These calculated values have been blurred a little, so none is exact

## m-ZrO2, complex formed by a substitutional niobium impurity at the zirconium site and a substitutional germanium impurity at the zirconium site
approximate HSE06 hybrid DFT results
binding energy E_b for E_F = E_v + E_g/2 (energy cost of separating the pair): 0.36 eV

## zircon-type HfSiO4, complex formed by a substitutional phosphorus impurity at the silicon site and a substitutional boron impurity at the silicon site
approximate HSE06 hybrid DFT results
(+/2+) double donor level above the valence band: 0.62 eV

## alpha-quartz SiO2 (space group P3221), Ga on Si's site next to interstitial Li
approximate HSE06 hybrid DFT results
remark: Ga_Si–Li_i(-2) can rearrange into a lower defect; the host may rearrange around Ga_Si–Li_i(-2); some electrons of Ga_Si–Li_i(-2) may be the host's own; Ga_Si–Li_i can rearrange into a lower defect
(2-/0) transition level above the valence band: 7.4 eV

## monoclinic ordered Hf0.5Zr0.5O2 (space group Pc, monoclinic), complex formed by a substitutional fluorine impurity at the oxygen site and a substitutional aluminum impurity at the hafnium site, ordered mixed crystal
approximate HSE06 hybrid DFT results
(0/+) donor level above the valence band: 0.79 eV

## InP, complex formed by a substitutional zinc impurity at the indium site and a substitutional nitrogen impurity at the phosphorus site
approximate HSE06 hybrid DFT results
binding energy E_b for p-type limit, E_F = E_v (energy cost of separating the pair): -0.09 eV

## baddeleyite-type HfO2, complex formed by an oxygen-site vacancy and a substitutional silicon impurity at the hafnium site
approximate HSE06 hybrid DFT results
binding energy E_b for neutral pair from neutral constituents (energy cost of separating the pair): 0.83 eV

## LiTaO3 (space group R3c), Au migration by the interstitial mechanism, rhombohedral, charge +1
approximate r2SCAN meta-GGA results
remark: The r2SCAN search in 80 sites also met a path whose top is at only about 1.3 eV
E_mig within the (0 0 1) plane: 1.72 eV

## bulk 2H-MoS2 (space group P63/mmc, hexagonal), iron diffusing interstitially, q=0, unpaired electrons: 2
approximate r2SCAN meta-GGA results
remark: By the program's test, r2SCAN's top is a crossing of two electronic states, and not a smooth saddle; In r2SCAN, at the highest saddle, 1.0 electrons are in levels that lie above the host's conduction edge or under 0.15 eV below it, so they may be the host's, and the defect may not hold this charge there
E_mig within the (0 0 1) plane: 0.29 eV

## GaN, complex formed by a gallium interstitial and a substitutional boron impurity at the gallium site
approximate HSE06 hybrid DFT results
remark: the host may rearrange around B_Ga–Ga_i(-1)
(-/0) acceptor level above the valence band: 3.2 eV

## α-Al2O3 (space group R-3c), N on O's site next to a vacancy of O
approximate HSE06 hybrid DFT results
binding energy E_b for N_O[-] + V_O[2+] -> (N_O-V_O)[+] (energy cost of separating the pair): 1.46 eV

## β-Ga2O3 (space group C2/m), Al on Ga's site next to N on O's site
approximate HSE06 hybrid DFT results
remark: Al_Ga–N_O(+3) has rearranged away from the named sites
(+/3+) transition level above the valence band: 1.01 eV

## rutile TiO2 (space group P42/mnm, tetragonal), complex formed by a substitutional magnesium impurity at the titanium site and a substitutional gallium impurity at the titanium site
approximate HSE06 hybrid DFT results
remark: sensitive to the host's soft mode; the host may rearrange around Ga_Ti–Mg_Ti(+2)
binding energy E_b for Ga_Ti[+] + Mg_Ti[0] + h⁺ -> (Ga_Ti-Mg_Ti)[2+] (energy cost of separating the pair): 0.38 eV

## 4H-SiC (space group P63mc), C on Si's site next to interstitial N
approximate HSE06 hybrid DFT results
remark: C_Si–N_i(+1) can rearrange into a lower defect; the host may rearrange around C_Si–N_i(+1); C_Si–N_i(0) can rearrange into a lower defect; C_Si–N_i can rearrange into a lower defect
(0/+) donor level above the valence band: 1.59 eV

## cubic diamond (C), complex formed by substitutional beryllium and substitutional arsenic
approximate HSE06 hybrid DFT results
binding energy E_b for E_F = E_v + E_g/2 (energy cost of separating the pair): 2.43 eV

## monoclinic ZnGaInO4 (space group P2/m, monoclinic), complex formed by interstitial fluorine and a substitutional aluminum impurity at the zinc site, ordered mixed crystal
approximate HSE06 hybrid DFT results
remark: F_i can rearrange into a lower defect
binding energy E_b for n-type limit, E_F = E_c (energy cost of separating the pair): 0.98 eV

## c-In2O3, complex formed by a substitutional hafnium impurity at the indium site and a substitutional carbon impurity at the oxygen site
approximate HSE06 hybrid DFT results
remark: the host may rearrange around C_O–Hf_In(+5); C_O–Hf_In(+5) may not be converged; the host may rearrange around C_O(+4)
binding energy E_b for C_O[4+] + Hf_In[+] -> (C_O-Hf_In)[5+] (energy cost of separating the pair): -1.74 eV

## diamond cubic Si (space group Fd-3m), Se on Si's site next to interstitial O
approximate HSE06 hybrid DFT results
binding energy E_b for Se_Si[2+] + O_i[0] -> (Se_Si-O_i)[2+] (energy cost of separating the pair): 0.38 eV

## rutile SnO2 (space group P42/mnm, tetragonal), nitrogen diffusing interstitially, q=+3
approximate r2SCAN meta-GGA results
migration energy along [0 0 1]: 0.93 eV

## GaAs, complex formed by a substitutional tellurium impurity at the arsenic site and a substitutional oxygen impurity at the arsenic site
approximate HSE06 hybrid DFT results
binding energy E_b for O_As[+] + Te_As[+] -> (O_As-Te_As)[2+] (energy cost of separating the pair): 0.11 eV

## ZnTe, vacancy-assisted diffusion of substitutional chlorine on tellurium sites, q=+3
approximate r2SCAN meta-GGA results
remark: The guest and the vacancy have formal charges of one sign, so they may repel, and be kept together only by the definition; The lowest form's or the saddle's largest moves, in the smaller cell and then in HSE06, add up to over 0.8 Å, so HSE06's value is less sure
3D migration barrier: 1.38 eV

## wurtzite AlN (space group P63mc), Si on Al's site next to Si on Al's site
approximate HSE06 hybrid DFT results
remark: at or just beyond a band edge in HSE06
(2-/0) transition level above the valence band: 5.61 eV

## zincblende Si0.5Ge0.5, complex formed by interstitial hydrogen and a substitutional boron impurity at the silicon site, ordered mixed crystal
approximate HSE06 hybrid DFT results
remark: B_Si–H_i(0) can rearrange into a lower defect; B_Si–H_i(-2) can rearrange into a lower defect; at or just beyond a band edge in HSE06
(2-/0) transition level above the valence band: 1.01 eV

## hcp Ti (space group P63/mmc, hexagonal), vacancy-assisted diffusion of substitutional germanium on titanium sites
approximate r2SCAN meta-GGA results
E_mig within the (0 0 1) plane: 1.12 eV

## sinoite (Si2N2O), complex formed by oxygen on the nitrogen site and nitrogen on the oxygen site
approximate HSE06 hybrid DFT results
binding energy E_b for N_O[-] + O_N[+] -> (N_O-O_N)[0] (energy cost of separating the pair): 0.77 eV